Surrogate-model predictions:

We ran ML-DFT (r2SCAN) on the (001) surface of Zr5Al3 (I4/mcm) and found that its vacuum work function is 3.84 eV.

When the (0001) surface of Zr3C2As (P63/mmc) is calculated with ML-DFT (r2SCAN), the E_ads(F) from r2SCAN is -2.76 eV.

When CdHfTeO6 (P-31c) is calculated with ML-DFT (r2SCAN), the ion-clamped dielectric constant is 3.92.

When Ge0.9375Sn0.0625/Zn0.1875Cd0.3125Mg0.5S on Si0.5Ge0.5(001) is calculated with ML-HSE06 + spin-orbit coupling (remark: this method failed a lab check), the conduction band offset of the second layer with respect to the first layer is 0.06 eV.